A fitted model's guesses for real and hypothetical materials

With ML-r2SCAN+U, we obtain for AgGeCrO4 (space group No. 74) an average phonon frequency of 374 1/cm. With ML-r²SCAN, we obtain for Mg2Zn9Ga3B18P3O40 (space group No. 160) an average phonon frequency of 569 1/cm. With ML-r²SCAN, we obtain for Pb5Ti6SnO18 (space group No. 99) an average phonon frequency of 317 1/cm. With ML-r²SCAN, we obtain for MgAlF5 (space group No. 15) an average phonon frequency of 359 1/cm. Calculations on Cs2Mg3Ge3Au (space group No. 62) with ML-r²SCAN yield an average phonon frequency of 135 1/cm. Calculations on Cu2HgGeTe3O (space group Cm) with ML-r2SCAN+rVV10 yield an average phonon frequency of 154 1/cm. With ML-r2SCAN+U, we obtain for cubic perovskite CsSrF3 an average phonon frequency of 155 1/cm. Calculations on BTiSbO6 (space group No. 102) with ML-r²SCAN yield an average phonon frequency of 484 1/cm. With ML-r2SCAN+rVV10, we obtain for Cd3ZnBe2S6 (space group No. 122) an average phonon frequency of 249 1/cm. Calculations on K5CrCl8 (space group Cmmm) with ML-r2SCAN+U+rVV10 yield an average phonon frequency of 147 1/cm. Calculations on Dy2O2Se (space group No. 15) with ML-r²SCAN yield an average phonon frequency of 249 1/cm. Calculations on CuAu2Sn2 (space group P4/nmm) with ML-r²SCAN yield an average phonon frequency of 94 1/cm. With ML-r2SCAN+rVV10, we obtain for Ba3InP3 (space group No. 62) an average phonon frequency of 140 1/cm. With ML-r²SCAN, we obtain for GdNdO3 (space group C2/c) an average phonon frequency of 281 1/cm. With ML-r²SCAN, we obtain for Mn4N (space group Pm-3m) an average phonon frequency of 262 1/cm. Calculations on ZnSiPt3O9 (space group No. 173) with ML-r²SCAN yield an average phonon frequency of 427 1/cm. With ML-r²SCAN, we obtain for HgZnSeS (space group No. 160) an average phonon frequency of 150 1/cm. Calculations on Mg2Ge2AsP3 (space group C2) with ML-r²SCAN yield an average phonon frequency of 238 1/cm. With ML-r2SCAN+rVV10, we obtain for Ba3SnO (space group No. 221) an average phonon frequency of 110 1/cm. Calculations on Cs3(SO4)F (space group No. 140) with ML-r²SCAN yield an average phonon frequency of 309 1/cm. With ML-r2SCAN+rVV10, we obtain for C12H22F2O2S2 (space group No. 2) an average phonon frequency of 1122 1/cm. Calculations on Ni18SiSb17 (space group No. 189) with ML-r²SCAN yield an average phonon frequency of 153 1/cm. Calculations on Mn2V3O8 (space group No. 12) with ML-r2SCAN+U yield an average phonon frequency of 368 1/cm. With ML-r2SCAN+rVV10, we obtain for ordered SnS0.5Se0.5 (space group No. 26) an average phonon frequency of 128 1/cm. Calculations on Sr4As2Se (space group No. 122) with ML-r²SCAN yield an average phonon frequency of 113 1/cm. Calculations on GdV4SnAu3O15 (space group No. 85) with ML-r2SCAN+U yield an average phonon frequency of 362 1/cm. Calculations on Sr3BiAs (space group Pnma) with ML-r2SCAN+rVV10 yield an average phonon frequency of 98 1/cm. With ML-r2SCAN+rVV10, we obtain for Ba3RhO3Cl3 (space group No. 2) an average phonon frequency of 212 1/cm. With ML-r2SCAN+rVV10, we obtain for ZrH8C3 (space group No. 150) an average phonon frequency of 1122 1/cm. With ML-r²SCAN, we obtain for Ba5Sr7 (space group C2/m) an average phonon frequency of 68.5 1/cm. With ML-r²SCAN, we obtain for ScPd2 (space group P63/mmc) an average phonon frequency of 139 1/cm. Calculations on NaGaCl4 (space group P21/c) with ML-r²SCAN yield an average phonon frequency of 162 1/cm.